# A fitted model's guesses for known or invented materials (not simulated directly)

With ML-r2SCAN+rVV10 and r2SCAN, we obtain for SiTeS (Ima2) a hydrostatic d coefficient magnitude of 3.4 pC/N.